# Approximate values from a learned model for materials that may not exist

Crystal; Space group; Theory; Estimated band gap [eV]
tetragonal BiLi2Ni2O12V3; I41/acd, No. 142; ML-r2SCAN+U; 2.96
tetragonal Bi6CrS14Si2; I4/mmm, No. 139; ML-r2SCAN+rVV10; 0.07
monoclinic Bi5O12Rh2; C2/m, No. 12; ML-DFT-r2SCAN; 0.00
tetragonal IrNi6Pd; P4/mmm, No. 123; ML-DFT-r2SCAN; 0.00
rhombohedral La4Nb3O8Sc; R-3m, No. 166; ML-DFT-r2SCAN; 0.00
triclinic CaSe8V4; P1, No. 1; ML-r2SCAN+rVV10; 0.07
tetragonal BaFe6K2O11; P4bm, No. 100; ML-r2SCAN+U; 2.97
tetragonal AgAuInSb; P4/mmm, No. 123; ML-DFT-r2SCAN; 0.00